Estimates for ideal, clean interfaces

## P4/mmm TiAl(110) on Pnma Sb2Se3(100)
estimated r²SCAN+rVV10 results
remark: this method failed a lab check: work of separation
ideal work of separation (W_sep): 1.57 J m-2

## R-3m Ti8C5(01-15) on P-3m1 Ti2O(10-10)
estimated r²SCAN+rVV10 results
ideal work of separation (W_sep): 4.04 J m-2

## PbS(110)/NaI(100) interface
estimated r²SCAN+rVV10 results
ideal work of separation (W_sep): 0.27 J m-2

## AuSn(10-11)/SrPd5(11-21) interface
estimated r²SCAN+rVV10 results
ideal work of separation (W_sep): 2.67 J m-2

## cubic GeTe(110)/YCuO2(11-20) interface
estimated r²SCAN+rVV10 results
ideal work of separation (W_sep): 0.85 J m-2

## MgSe2(100)/Ag2O(100) interface
estimated r²SCAN+rVV10 results
ideal work of separation (W_sep): 1.62 J m-2

## Ag(110)/RuIn3(101) interface
estimated r²SCAN+rVV10 results
remark: this method failed a lab check: work of separation
ideal work of separation (W_sep): 2.08 J m-2

## Ti4O5(001)/Cu(100) interface
estimated r²SCAN+rVV10 results
ideal work of separation (W_sep): 1.95 J m-2